Cs4MnZn2CoF12 [P1]
functional: ML-r2SCAN+U
hole mass: 11 mₑ

O₄SSr [P2₁/c]
functional: ML-r²SCAN
hole mass: 9 mₑ

BaCeO₈Pa₂ [Cm]
functional: ML-r²SCAN
hole mass: 2.0 mₑ

CdAl4As4S [R3m]
functional: ML-HSE06 with spin-orbit coupling where it matters, averaged at 300 K, over all directions
⟨m_h*⟩ (HSE06): 0.7 mₑ

CaCdO₄Os₃Se₄ [Pmn2₁]
functional: ML-r2SCAN+U
hole mass: 1.2 mₑ

Cs₂F₅OW [I4mm]
functional: ML-r2SCAN+U+rVV10
hole mass: 34 mₑ

RbCrUO₆(OH)·H₂O [P2₁/c]
functional: ML-r²SCAN
hole mass: 14 mₑ

Mg3Cu2O4Cl2 [P-1]
functional: ML-r²SCAN
hole mass: 3 mₑ

Ca₂La₂N₂O₂P [P1]
functional: ML-r2SCAN+rVV10
hole mass: 1.7 mₑ

Sb₄Se₃Te₃ [Cm]
functional: ML-r2SCAN+rVV10
hole mass: 0.19 mₑ

RbRuCl5 [C2/c]
functional: ML-r2SCAN+rVV10
hole mass: 6 mₑ

O₅TeTm₂ [C2/c]
functional: ML-r2SCAN+rVV10
hole mass: 2.2 mₑ

Cs2KAgS2 [Ibam]
functional: ML-r2SCAN+rVV10
hole mass: 2.0 mₑ

Br₂Ca₂O [P2₁]
functional: ML-r²SCAN
hole mass: 7 mₑ

La₃NpS₈Tl₃ [R3̄m]
functional: ML-r2SCAN+rVV10
hole mass: 1.1 mₑ

Cs2BaSiO4 [Cmce]
functional: ML-r²SCAN
hole mass: 5 mₑ